# Learned estimates of DFT results

RbLiBr2 (P4/mmm) | ML-r²SCAN+rVV10 | hole mass: 1.60 m_0
Ca47LuSn16O16 (I4/mmm) | ML-r²SCAN | formation energy: -1.77 eV per atom
ordered CdSe₀.₂S₀.₈ (No. 160), hydrogen interstitial | ML-HSE (remark: further charges may be stable) | trap level E_t − E_v (+/0): 1.68 eV
Au2 Si1 Te3 (No. 9), neutral tellurium monovacancy, tellurium-rich environment | ML-r²SCAN+rVV10 | formation energy: 1.34 eV
La2 O9 P2 Te1 (No. 2) | ML-HSE | estimated VBM–CBM gap: 4.96 eV
Nb₂C(0001) with a Pt(001) overlayer | ML-r²SCAN+rVV10 (remark: this method failed a lab check) | reversible work per unit area to separate the interface into two free surfaces: 6.16 J/m^2
scandium bromide (No. 12) | ML-r²SCAN+rVV10 | bulk modulus B_0: 16.2 GPa
Ca2 Ga3 Mn4 Nb1 O15 (No. 15) | ML-r²SCAN+U | estimated VBM–CBM gap: 1.11 eV
monolayer Bi2Te3 on Ag(111) | ML-r²SCAN+rVV10 | energy per unit area to separate the interface into unrelaxed slabs: 0.80 J/m^2
amorphous Al71Si25Ti4 oxide | ML-r²SCAN (remark: a learned potential made the glass) | static relative permittivity ε_r: 7.5
β-AlGaO₃/β-Al₁.₅Ga₀.₅O₃ heterojunction on a (010) β-Al₁.₂₅Ga₀.₇₅O₃ substrate | an ML model of a dielectric-dependent hybrid with spin–orbit coupling (remark: this method failed a lab check) | conduction band offset (β-Al₁.₅Ga₀.₅O₃ relative to β-AlGaO₃): 0.41 eV
Mg16 Pt9 (No. 216) | ML-r²SCAN | plasma energy ħω_p: 3.02 eV
ordered Mg₀.₅Zn₀.₅Se (No. 115), vanadium at the magnesium position | ML-HSE (remark: further charges may be stable) | trap level E_t − E_v (+/0): 1.57 eV
PdTe on a F-terminated diamond(001) substrate | ML-r²SCAN with HSE06 band edges (remark: this method failed a lab check) | barrier height Φ_Bn: 1.65 eV
lead carbonate (No. 155), (011̄2) surface plane | ML-RPBE | E_ads(N) from RPBE: 2.93 eV
amorphous Zn87Ga13 oxide | ML-r²SCAN+rVV10 (remark: a learned potential made the glass) | elastic modulus: 89 GPa
F8 Na5 (No. 12) | ML-HSE | estimated VBM–CBM gap: 2.68 eV
Cd₀.₁₂₅Mg₀.₈₇₅Te/Zn₀.₃₁₂₅Cd₀.₁₈₇₅Mg₀.₅Te heterojunction on a (001) CdTe substrate | ML-HSE06 with spin–orbit coupling (remark: this method failed a lab check) | valence band offset (Cd₀.₁₂₅Mg₀.₈₇₅Te relative to Zn₀.₃₁₂₅Cd₀.₁₈₇₅Mg₀.₅Te): -0.33 eV
Bi₂Se₃(0001) covered by WSi₂(001) | ML-r²SCAN+rVV10 (remark: this method failed a lab check) | work per unit area to separate the interface into two free surfaces: 0.75 J/m^2
FeGe on a c-BN(110) substrate | ML-r²SCAN with HSE06 band edges (remark: this method failed a lab check) | barrier height Φ_Bn: 2.81 eV
Fe1 Mg2 Os1 Ti2 (No. 122) | ML-r²SCAN | estimated VBM–CBM gap: 0.00 eV
Al6SnO11 (P3m1), Sn and Al on each other's sites, charge: 0 | ML-r²SCAN | ΔE for site exchange of a nearby atom pair: 0.36 eV
iridium monosilicide (No. 62), (102) surface plane | ML-r²SCAN | work function φ: 4.87 eV
tungsten monoxide (No. 187), neutral tungsten monovacancy, tungsten-rich environment | ML-r²SCAN | formation energy: -0.63 eV
Ge1 Y1 Zn1 (No. 194), neutral germanium monovacancy, germanium-rich environment | ML-r²SCAN | formation energy: 3.08 eV
a-Ga₀.₄₇In₀.₂₃Hf₀.₁₉Si₀.₁₁O₁.₆₅ | ML-r²SCAN+rVV10 (remark: a learned potential made the glass) | elastic modulus: 112 GPa
a-InO₁.₂₉N₀.₁₄/GaN insulator-semiconductor interface | ML-r²SCAN with hybrid band edges (remark: a learned potential made the glass; this method failed a lab check) | conduction band offset (In₁O₁.₂₉N₀.₁₄ relative to GaN): -1.65 eV
Nd₂O₂Se(0001)/SnSe(100) (Pnma) stack, lattice match 2 | ML-r²SCAN+rVV10 with HSE06 band edges (remark: 4f levels left out) | valence band offset (Nd₂O₂Se relative to SnSe): -0.77 eV
Al1 Pd1 Te4 (No. 12) | ML-r²SCAN+rVV10 | formation energy: -0.33 eV per atom
a-CaZrO₃/ML WS₂ insulator-semiconductor interface | ML-r²SCAN with hybrid band edges (remark: a learned potential made the glass; this method failed a lab check) | conduction band offset (CaZrO₃ relative to WS₂): 2.88 eV
Se3 Sr1 (No. 113) | ML-HSE | high-frequency dielectric constant: 7.29
ordered Li₂Mg₀.₅Zn₀.₅O₂ (No. 121) | ML-r²SCAN | hole mass: 2.70 m_0